Calculated results with some random noise added

InP (F-43m), In-site Hf with an adjacent In vacancy carrying total charge -2, zinc-blende; approximate HSE06; diffusion barrier (in all three dimensions) 1.98 eV
θ-Al2O3, +1 state of interstitially diffusing Ru, unpaired electrons: 1; approximate r2SCAN; migration barrier (along [0 1 0]) 0.3 eV
GeO2 (P42/mnm), interstitial hafnium diffusion, rutile, charge +2; approximate HSE06 (remark: At the lowest form or the saddle a carrier is only weakly bound, and spreads over much of the supercell); activation energy for migration (within the (0 0 1) plane) 3.74 eV